1. CoSiZn₂ (P6̄m2): ML-DFT-r2SCAN incompressibility 142 GPa
2. Ni₄Te₄H₃F₂₁ (P2₁): ML-r2SCAN+U incompressibility 31.5 GPa
3. FeNi2Pb6W3O18 (Pnna): ML-r2SCAN+U incompressibility 110 GPa
4. bismuth palladium rhodium sulfide Bi₆PdRhS₁₆ (R3̄m): ML-r2SCAN+rVV10 incompressibility 40.8 GPa
5. yttrium iron oxide Y₂Fe₂O₇ (Imma): ML-r2SCAN+U incompressibility 180 GPa
6. AgAuF4 (P-1): ML-DFT-r2SCAN incompressibility 38.2 GPa
7. Cs₂RbB₉O₁₅ (P2₁/m): ML-DFT-r2SCAN incompressibility 37.2 GPa
8. Pt-Au-Sn compound Pt₆AuSn (C2/m): ML-DFT-r2SCAN incompressibility 228 GPa
9. ScSiI (P3̄m1): ML-r2SCAN+rVV10 incompressibility 35.1 GPa
10. As₄O₈ (C2/c): ML-r2SCAN+rVV10 incompressibility 47.9 GPa
11. yttrium magnesium telluride Y₆Mg₂₃Te (Fm3̄m): ML-DFT-r2SCAN incompressibility 43.6 GPa
12. CsBaIn4Ir4Rh2 (P3m1): ML-DFT-PBEsol incompressibility 54 GPa
13. Ca-La-Sc-Cu compound CaLa₂Sc₆Cu₃ (P4̄3m): ML-DFT-r2SCAN incompressibility 50.6 GPa
14. Zn₂InCuAg₃Au₃ (F4̄3m): ML-DFT-r2SCAN incompressibility 113 GPa
15. Sb₃NS₃ (P6₃/m): ML-r2SCAN+rVV10 incompressibility 27.3 GPa
16. La₉Zn₁₂SiNi₃ (Cm): ML-DFT-PBEsol incompressibility 63 GPa